Q: What does ML-r2SCAN meta-GGA give for CaPd2Ge [Pnma]?
A: The ρλ along the worst axis is 24.9 ×10⁻¹⁶ Ω m².

Task: estimate the ML-r2SCAN meta-GGA result for MgIrAl [P-62m].
Answer: ρλ along the worst axis 18.1 ×10⁻¹⁶ Ω m²

Task: estimate the ML-r2SCAN meta-GGA result for Zn$_3$Rh$_2$Sr [Cmcm, no. 63].
Answer: ρλ along the worst axis 31.1 ×10⁻¹⁶ Ω m²

Task: estimate the ML-r2SCAN meta-GGA result for BaGa$_2$Ag$_8$Ge$_2$Au [Fmm2, no. 42].
Answer: ρλ along the worst axis 24.4 ×10⁻¹⁶ Ω m²

Task: estimate the ML-r2SCAN meta-GGA result for Fe$_6$Ti$_7$ [C2/m, no. 12].
Answer: ρλ along the worst axis 27.8 ×10⁻¹⁶ Ω m²

Task: estimate the ML-r2SCAN meta-GGA result for Pt$_2$IrNb [Pmmn, no. 59].
Answer: ρλ along the worst axis 25.4 ×10⁻¹⁶ Ω m²

Task: estimate the ML-r2SCAN meta-GGA result for Pd$_{12}$La$_3$Y [P4/mmm, no. 123].
Answer: ρλ along the worst axis 23.4 ×10⁻¹⁶ Ω m²

Task: estimate the ML-r2SCAN meta-GGA result for Zn$_5$Hf$_2$ [P4/mbm, no. 127].
Answer: ρλ along the worst axis 31.5 ×10⁻¹⁶ Ω m²